Estimates for ideal, clean interfaces

ML-estimated r2SCAN+rVV10 predicts that rhombohedral Y2C(0001) with an orthorhombic YGe(001) overlayer has a W_sep of 1.73 J/m^2. ML-estimated r2SCAN+rVV10 predicts that hexagonal WSe2(0001) with a monoclinic Pd5B2(100) overlayer (remark: this method failed a lab check: work of separation) has a W_sep of 1 J/m^2. ML-estimated r2SCAN+rVV10 predicts that P63/mmc Al5C3N(0001) on F-43m ZnTe(111)A has a W_sep of 0.39 J/m^2. ML-estimated r2SCAN+rVV10 gives tetragonal BaO2(001) with a tetragonal FePt(101) overlayer (remark: this method failed a lab check: work of separation) a W_sep of 0.59 J/m^2. ML-estimated r2SCAN+rVV10 gives MoSi2-type OsAl2(101) with a tetragonal Ni3P(101) overlayer (remark: this method failed a lab check: work of separation) a W_sep of 4.06 J/m^2. ML-estimated r2SCAN+rVV10 gives Fm-3m K2S(111) on P63/mmc SrAgP(0001) a W_sep of 0.81 J/m^2. ML-estimated r2SCAN+rVV10 gives P-6m2 InSe(0001) on Fm-3m Rb2PtCl6(100) a W_sep of 0.14 J/m^2. ML-estimated r2SCAN+rVV10 predicts that B2 PrCd(111) with a cubic TmMg(110) overlayer has a W_sep of 1.9 J/m^2. ML-estimated r2SCAN+rVV10 predicts that CrB-type YSi(010) covered by Nb(110) (remark: this method has passed no lab check, and failed one on pairs that react) has a W_sep of 2.35 J/m^2. ML-estimated r2SCAN+rVV10 gives Fm-3m TiC(100) on C2/m TaAs2(20-1) a W_sep of 1.32 J/m^2. ML-estimated r2SCAN+rVV10 predicts that Ce(111) on YAlO3(100) (orthorhombic perovskite structure) (remark: this method failed a lab check: a work of adhesion's change between two substrates) has a W_sep of 1.87 J/m^2. ML-estimated r2SCAN+rVV10 predicts that HfO2(100) (polar orthorhombic hafnia type) covered by Cd(0001) (remark: this method failed a lab check: a work of adhesion's change between two substrates) has a W_sep of 0.55 J/m^2. ML-estimated r2SCAN+rVV10 gives cubic ZrIr3(111) with a NaCl-type InTe(111) overlayer a W_sep of 2.48 J/m^2. ML-estimated r2SCAN+rVV10 predicts that body-centered cubic K(110) with an orthorhombic Y4C5(010) overlayer has a W_sep of 0.85 J/m^2. ML-estimated r2SCAN+rVV10 predicts that B3 BeTe(100) with a cubic FeNi3(100) overlayer (remark: this method failed a lab check: work of separation) has a W_sep of 2.11 J/m^2. ML-estimated r2SCAN+rVV10 gives P63/mmc Ti(0001) on R-3m YOF(01-12) (remark: this method failed a lab check: work of separation) a W_sep of 1.66 J/m^2.